Properties predicted by machine learning for known or invented materials (not simulated directly)

ML-DFT-r2SCAN gives a-ZnO-MgO-Ga2O3-WO3 (molar ratio 78.4:13.4:3.1:5.2) (remark: a learned potential made the glass) a total dielectric constant (electronic + ionic) of 12.8. ML-DFT-r2SCAN gives a-Te35S26P21Se18 (remark: a learned potential made the glass) a total dielectric constant (electronic + ionic) of 16.7. ML-DFT-r2SCAN gives a-SiO2-TiO2-Ta2O5 (molar ratio 72.8:18.5:8.7) (remark: a learned potential made the glass) a total dielectric constant (electronic + ionic) of 6.49. ML-DFT-r2SCAN gives amorphous Hf83Y9Mo5Ta3 oxide (remark: a learned potential made the glass) a total dielectric constant (electronic + ionic) of 19.2. ML-DFT-r2SCAN predicts that amorphous Ta46Mg41Si13 oxide (remark: a learned potential made the glass) has a total dielectric constant (electronic + ionic) of 13.2. ML-DFT-r2SCAN gives a-K2O-La2O3-SiO2 (molar ratio 72:15:13.1) (remark: a learned potential made the glass) a total dielectric constant (electronic + ionic) of 11.7. ML-DFT-r2SCAN predicts that a-Al2O3-ZnO-In2O3-Ga2O3 (molar ratio 30:46.2:17.7:6.2) (remark: a learned potential made the glass) has a total dielectric constant (electronic + ionic) of 11.5. ML-DFT-r2SCAN gives amorphous Ge53Zn25In22 oxide (remark: a learned potential made the glass) a total dielectric constant (electronic + ionic) of 10.9. ML-DFT-r2SCAN predicts that a-Ta0.54Hf0.46O1.38N0.59 (remark: a learned potential made the glass) has a total dielectric constant (electronic + ionic) of 23.4. ML-DFT-r2SCAN predicts that a-Al0.74Si0.26O0.73N0.6 (remark: a learned potential made the glass) has a total dielectric constant (electronic + ionic) of 8.9. ML-DFT-r2SCAN gives a-SnO2-In2O3-Al2O3-ZnO (molar ratio 66.7:20.8:5:7.5) (remark: a learned potential made the glass) a total dielectric constant (electronic + ionic) of 14.8. ML-DFT-r2SCAN gives a-WO3-SiO2-Ga2O3 (molar ratio 69.5:25.3:5.3) (remark: a learned potential made the glass) a total dielectric constant (electronic + ionic) of 7.9. ML-DFT-r2SCAN gives amorphous Ga53Zn28Fe19 oxide (remark: a learned potential made the glass) a total dielectric constant (electronic + ionic) of 12.3. ML-DFT-r2SCAN predicts that a-Si48Ge25S21Te6 (remark: a learned potential made the glass) has a total dielectric constant (electronic + ionic) of 14.3. ML-DFT-r2SCAN predicts that a-ZnO-SnO2-In2O3-Nb2O5 (molar ratio 55.5:28.9:9.8:5.8) (remark: a learned potential made the glass) has a total dielectric constant (electronic + ionic) of 16.1. ML-DFT-r2SCAN gives a-SiO2-CaO-ZrO2 (molar ratio 59:22:19) (remark: a learned potential made the glass) a total dielectric constant (electronic + ionic) of 8.3. ML-DFT-r2SCAN gives a-La2O3-Al2O3 (molar ratio 66:34) (remark: a learned potential made the glass) a total dielectric constant (electronic + ionic) of 20.4. ML-DFT-r2SCAN gives amorphous Ni60Si22Hf18 oxide (remark: a learned potential made the glass) a total dielectric constant (electronic + ionic) of 11.1. ML-DFT-r2SCAN predicts that a-Se45Ge32Sb23 (remark: a learned potential made the glass) has a total dielectric constant (electronic + ionic) of 23.7. ML-DFT-r2SCAN gives amorphous Ge24Te49Se13S14 (remark: a learned potential made the glass) a total dielectric constant (electronic + ionic) of 17.3. ML-DFT-r2SCAN predicts that a-SiO2-ZrO2-GeO2-Nb2O5 (molar ratio 68.4:15.3:14.3:2) (remark: a learned potential made the glass) has a total dielectric constant (electronic + ionic) of 5.56. ML-DFT-r2SCAN predicts that a-Si0.35C0.5H0.15 (mass density 2.339 g cm⁻³) (remark: a learned potential made the glass) has a total dielectric constant (electronic + ionic) of 9.3. ML-DFT-r2SCAN predicts that amorphous B37Si34Ba29 oxynitride with 50% N (remark: a learned potential made the glass) has a total dielectric constant (electronic + ionic) of 9.4. ML-DFT-r2SCAN gives a-SiO2-La2O3-HfO2 (molar ratio 52.1:21.2:26.7) (remark: a learned potential made the glass) a total dielectric constant (electronic + ionic) of 13.6.